Output of a DFT surrogate

ML-r2SCAN+rVV10 run on amorphous In2O3-HfO2-SiO2-GeO2 (molar ratio 34.2:32.2:28.2:5.4) (remark: a learned potential made the glass) finished: Young's modulus of elasticity = 103 GPa